{"formula": "HfRu₄Sn₅(001)", "sg": "P4/nmm", "xc": "ML-RPBE", "E_ads of CO (RPBE) [eV]": -0.32}
{"formula": "ThFe₅Ge₃(100)", "sg": "Pnma", "xc": "ML-r2SCAN meta-GGA", "r2SCAN Ead(H₂O) [eV]": -0.93}
{"formula": "Ni₄SiSb₁₂(110)", "sg": "Cccm", "xc": "ML-RPBE", "energy of carbon adsorption with the revised Perdew–Burke–Ernzerhof (RPBE) functional [eV]": 3.64}
{"formula": "Th₂CrRe₂C₄(311̄)", "sg": "C2/m", "xc": "an ML model of the study of adsorption in HSE06+D4 (starting from r2SCAN's structures)", "E_ads(Cl) from HSE06+D4 [eV]": -2.56}
{"formula": "CoCu₂Sn₃(210)", "sg": "Pnma", "xc": "ML-RPBE", "energy of hydrogen adsorption with the revised Perdew–Burke–Ernzerhof (RPBE) functional [eV]": -0.16}
{"formula": "V2Se", "sg": "C2/m", "case": "(001) surface", "xc": "ML-RPBE", "energy of nitrogen adsorption with the revised Perdew–Burke–Ernzerhof (RPBE) functional [eV]": 0.10}
{"formula": "BaAs₂O₆(201̄)", "sg": "C2/m", "xc": "ML-RPBE", "energy of oxygen adsorption with the revised Perdew–Burke–Ernzerhof (RPBE) functional [eV]": 3.42}
{"formula": "BaCa₇N₄(101̄)", "sg": "P2₁/m", "xc": "an ML model of the study of adsorption in HSE06+D4 (starting from r2SCAN's structures)", "E_ads(H) from HSE06+D4 [eV]": -1.16}